Estimates, from a fitted model

Columns: ML-estimated shear modulus [gigapascals]; ML-estimated atomic volume [Å³/atom]
KSr₂I₅: 6.8 44
Yb₃Ge₅: 38.4 21
N₄C: 7.2 12.5
CuCdIn₀.₉₈Ga₀.₀₂Se₃: 18.8 26
Al₀.₈Co₆.₃₂W₀.₁₇₆Fe₀.₇₀₄: 79 11.6
CsNa3GdBr7: 8.1 33
Ba₂Cu₃O₅: 43.8 15.2
AgSbPbO3: 17.2 17.4
Pd2NiB2: 68 10.4
LaAl₀.₀₅Ni₄.₉₅: 60 14.4
Mg₃K₁.₉₈Te₀.₀₂ (P-3m1, no. 164): 7.7 36
Si0.93Al0.07S1.972H0.016: 11.5 24
CaLi₂O₇V₂: 28.3 12.8
DyGa6Bi6: 22.6 29
Si₂P₂O: 32.5 18.2
Bi₀.₇Sb₀.₃: 15.0 34